# Learned estimates of DFT results for real and hypothetical materials (not calculations)

Calculations on RbYS₄ (#3) with ML-HSE06+D3 (remark: without LO-TO splitting) yield a top zone-centre optical mode of 515 cm-1.

Calculations on Rb₂MgHgF₆ (#225) with ML-r2SCAN (remark: without LO-TO splitting) yield a top zone-centre optical mode of 490 cm-1.

Calculations on Na₂ZnSnSe₄ (#121) with ML-r²SCAN+rVV10 (remark: without LO-TO splitting) yield a top zone-centre optical mode of 251 cm-1.

With ML-r²SCAN+rVV10, we obtain for Ag₂In₂TeS₃ (#5) (remark: without LO-TO splitting) a top zone-centre optical mode of 316 cm-1.

With ML-r²SCAN+U, we obtain for Fr₂LiCoF₆ (#12) (remark: without LO-TO splitting) a top zone-centre optical mode of 547 cm-1.

With ML-r²SCAN+rVV10, we obtain for Sb2Te3 (P21/c) (remark: without LO-TO splitting) a top zone-centre optical mode of 171 cm-1.

With ML-r2SCAN, we obtain for KSi₈As₃ (#12) (remark: without LO-TO splitting) a top zone-centre optical mode of 492 cm-1.

With ML-r2SCAN, we obtain for MgV₂Ga₂Cu₃O₁₂ (#44) (remark: without LO-TO splitting) a top zone-centre optical mode of 884 cm-1.

With ML-r²SCAN+U, we obtain for TiV4MoO10 (C2) (remark: without LO-TO splitting) a top zone-centre optical mode of 718 cm-1.

With ML-r2SCAN, we obtain for Sr₂As₂O₇ (#12) (remark: without LO-TO splitting) a top zone-centre optical mode of 930 cm-1.

Calculations on MgIn2Te4 (I-4) with ML-r²SCAN+rVV10 (remark: without LO-TO splitting) yield a top zone-centre optical mode of 247 cm-1.

Calculations on Ba2Al3BS8 (Pm) with ML-r2SCAN (remark: without LO-TO splitting) yield a top zone-centre optical mode of 682 cm-1.

With ML-r²SCAN+rVV10, we obtain for KSbTe3 (Pnma) (remark: without LO-TO splitting) a top zone-centre optical mode of 181 cm-1.

With ML-r²SCAN+rVV10, we obtain for Na₃Ca₄Gd₃NiTe₁₇ (#15) (remark: without LO-TO splitting) a top zone-centre optical mode of 205 cm-1.

With ML-r2SCAN, we obtain for TiAs2 (Pnma) (remark: without LO-TO splitting) a top zone-centre optical mode of 302 cm-1.

Calculations on Gd₂AlO₃N (#107) with ML-r2SCAN (remark: without LO-TO splitting) yield a top zone-centre optical mode of 734 cm-1.